formula, symmetry, system, method, remark, transition level above valence band (+1/0) [eV]
SiAs₄Te₈, "F4̄3m, cubic", Te self-interstitial (Teᵢ), ML-HSE, further charges may be stable, 0.5
InGa3N4, P-43m, interstitial H, ML-r2SCAN with HSE06 band edges, further charges may be stable, 2.1
CsTeSe₃, "P2₁/c, monoclinic", As atom occupying a Se lattice site (As_Se), ML-HSE, further charges may be stable, 0.1
zinc-blende indium(III) nitride, -, Sn atom occupying an In lattice site (Sn_In), ML-HSE, further charges may be stable, 0.5
Mo₂O₄(V₂O₇), "Pnma, orthorhombic", O vacancy (Vac_O), ML-r2SCAN with HSE06 band edges, further charges may be stable, 2.9
BeCdSn2As4, I-4, N on As's site, ML-HSE, further charges may be stable, 0.0
Zn₂AlO₂N, "Cmc2₁, orthorhombic", C atom occupying a N lattice site (C_N), ML-r2SCAN with HSE06 band edges, further charges may be stable, 1.0
hafnium titanate, "P2/c, monoclinic", Fe atom occupying a Ti lattice site (Fe_Ti), ML-DD-RSH-CAM, further charges may be stable, 1.0
Ag₂CdO₄, "I4₁/a, tetragonal", C atom occupying an O lattice site (C_O), ML-HSE, further charges may be stable, 1.6
Zr₅H₅AgClN₃O₃, "P2₁2₁2, orthorhombic", N vacancy (V_N), ML-r2SCAN+rVV10 with HSE06 band edges, further charges may be stable, 2.4
HgZn₃Se₄, "I4̄2m, tetragonal", antisite Se on the Hg sublattice (Se_Hg), ML-HSE, further charges may be stable, 0.4
La₃Sc₂Al₃O₁₂, "Ia3̄d, cubic", Al self-interstitial (Alᵢ), ML-HSE, further charges may be stable, 5.3
gallium tantalate, "Pnc2, orthorhombic", antisite Ta on the Ga sublattice (Ta_Ga), ML-HSE, further charges may be stable, 4.7
SrMgO₂, "Pna2₁, orthorhombic", O vacancy (V_O), ML-r2SCAN with HSE06 band edges, further charges may be stable, 3.4
Ag3InGeO5, P21/m, Y on Ag's site, ML-DD-RSH-CAM, further charges may be stable, 2.0
platinum tetrafluoride, "Fdd2, orthorhombic", F self-interstitial (Fᵢ), ML-DD-RSH-CAM, further charges may be stable, 1.5
ZnSn2O5, Cmcm, interstitial H, ML-DD-RSH-CAM, further charges may be stable, 4.3
Ge₂ON₂, "I4₁32, cubic", N vacancy (V_N), ML-r2SCAN with HSE06 band edges, further charges may be stable, 2.7
AgCu₂PSe₄, "I4̄2m, tetragonal", N atom occupying a P lattice site (N_P), ML-HSE, further charges may be stable, 0.1
LiTaSF₄, "Imm2, orthorhombic", Li self-interstitial (Liᵢ), ML-r2SCAN with HSE06 band edges, further charges may be stable, 3.6
Cu₃O₂(AsO₄), "Cmc2₁, orthorhombic", O self-interstitial (Oᵢ), ML-HSE, further charges may be stable, 1.0
strontia, "Fm3̄m, cubic", interstitial H atom (Hᵢ), ML-r2SCAN with HSE06 band edges, further charges may be stable, 3.6
Mg2SbP3, Cmc21, P vacancy, ML-HSE, further charges may be stable, 1.1
(H₃O)LiSO₄, "Pna2₁, orthorhombic", Mg atom occupying a Li lattice site (Mg_Li), ML-r2SCAN with HSE06 band edges, further charges may be stable, 6.5